These calculated values have been blurred a little, so none is exact.

The approximate LDA (VASP, on a learned potential's structure) prediction for the segregation energy per defect of a Σ3(111) grain boundary in Cu with O in hole 2 is -0.69 eV.
Going by approximate r2SCAN meta-GGA, the segregation energy per defect for Ru (10-13) GB with O_i (site 1) + C_i (site 2) + O_i (site 3) should be about -1.5 eV.
With exchange and correlation described by approximate LDA (VASP, on a learned potential's structure, mesh ang: 32), the segregation energy per defect for the Ru grain boundary on (10-11) with interstitial hole 2 occupied by Si is about 1.29 eV.
The approximate r2SCAN (VASP, on a learned potential's structure, cutoff ev: 450, mesh ang: 32) number for the segregation energy per defect of a Σ5(210) grain boundary in Cu with C in hole 2, in a 2-fold cell is about -0.4 eV.
We report the approximate LDA (VASP, on a learned potential's structure) segregation energy per defect for a Σ9(114) grain boundary in Mo with O for its tight atom as -2.17 eV.
The approximate r2SCAN meta-GGA functional places the segregation energy per defect for a Σ11(113) rhodium grain boundary containing an interstitial hydrogen impurity at site 1 at 0.22 eV.
Q: What is the approximate r2SCAN meta-GGA segregation energy per defect for the Mo Σ9(221) GB with interstitial O at site 1? A: -2.55 eV.
